A fitted model's guesses for materials that may not exist.

crystal  theory  remark  result
HfC(100) [Fm-3m] deposited on Ga2AsP(100) [P-4m2] [zincblende (110)], lattice match 2  ML-r2SCAN+rVV10 with HSE06 band edges  this method failed a lab check  electron barrier 0.99 eV
YN(100) [Fm-3m] on a BaSrTi2O6(100) [I4mm] [perovskite (110)] substrate  ML-r2SCAN+rVV10 with HSE06 band edges  -  valence offset (film less substrate) 2.48 eV